Estimated by a model fitted to DFT

1. 4H-SiC (P63mc), Bi on Si's site next to In on C's site: surrogate HSE06 pair binding energy ((Bi<sub>Si</sub>-In<sub>C</sub>)<sup>•</sup> from Bi<sub>Si</sub><sup>•</sup> + In<sub>C</sub><sup>×</sup>, positive = bound) 0.47 eV
2. C (Fd-3m), carbon self-interstitial adjacent to a strontium substitutional: surrogate HSE06 pair binding energy ((Sr<sub>C</sub>-C<sub>i</sub>)<sup>••</sup> from Sr<sub>C</sub><sup>•</sup> + C<sub>i</sub><sup>•</sup>, positive = bound) 5.43 eV
3. rutile SnO<sub>2</sub>, hafnium dopant on a tin site adjacent to a copper dopant on a tin site: ML-predicted HSE06 (remark: shallow levels aren't counted) (2-/3-) charge transition level above the VBM 2.25 eV
4. quartz (SiO<sub>2</sub>) (P3<sub>2</sub>21), oxygen self-interstitial adjacent to a tellurium dopant on an oxygen site: ML-predicted HSE06 (remark: shallow levels aren't counted) (-/2-) charge transition level above the VBM 5.27 eV
5. beta-Si<sub>3</sub>N<sub>4</sub>, vacant nitrogen site adjacent to a calcium dopant on a silicon site: ML-predicted HSE06 (remark: shallow levels aren't counted) (2-/3-) charge transition level below the CBM 1.06 eV
6. alpha-quartz GeO2 (P3121), Y on Ge's site next to interstitial C: surrogate HSE06 pair binding energy (neutral defects, positive = bound) 3.34 eV
7. α-Al<sub>2</sub>O<sub>3</sub> (R-3c), tungsten dopant on an aluminum site adjacent to a beryllium dopant on an aluminum site: ML-predicted HSE06 pair binding energy ((Be<sub>Al</sub>-W<sub>Al</sub>)′′′ from Be<sub>Al</sub>′ + W<sub>Al</sub>′′, positive = bound) -0.62 eV
8. zircon-type HfSiO<sub>4</sub> (I4<sub>1</sub>/amd), aluminum interstitial migration, 1- charge state: surrogate r2SCAN migration barrier 0.96 eV
9. wurtzite BeO (P6<sub>3</sub>mc), sulfur dopant on an oxygen site adjacent to a gallium dopant on a beryllium site: ML-estimated HSE06 pair binding energy (Fermi level at the conduction band minimum, positive = bound) 0.44 eV
10. beta-Ga2O3 (C2/m), Ag on Ga's site next to Be on Ga's site: ML-HSE06 pair binding energy (Fermi level at the conduction band minimum, positive = bound) -0.53 eV
11. 3C-GaP, interstitial carbon atom adjacent to a sodium dopant on a gallium site: ML-predicted HSE06 pair binding energy (neutral defects, positive = bound) 2.26 eV
12. bulk 2H-WS<sub>2</sub> (P6<sub>3</sub>/mmc), bromine interstitial migration, 1+ charge state: surrogate HSE06 migration barrier 0.71 eV
13. bixbyite In<sub>2</sub>O<sub>3</sub> (Ia-3), hydrogen interstitial migration, 1+ charge state: ML-predicted r2SCAN migration barrier 0.96 eV
14. wurtzite ZnO (P6<sub>3</sub>mc), oxygen on the zinc site adjacent to oxygen on the zinc site: ML-HSE06 (remark: shallow levels aren't counted) (0/-) charge transition level above the VBM 2.25 eV
15. zinc-blende GaAs (F-43m), F on As's site next to interstitial Cr: ML-predicted HSE06 (remark: shallow levels aren't counted) (+/0) charge transition level above the VBM 0.65 eV
16. diamond cubic Si (Fd-3m), vacancy of Si next to interstitial Co: ML-predicted HSE06 pair binding energy ((Va<sub>Si</sub>-Co<sub>i</sub>)′ from Va<sub>Si</sub>′′ + Co<sub>i</sub><sup>•</sup>, positive = bound) 2.04 eV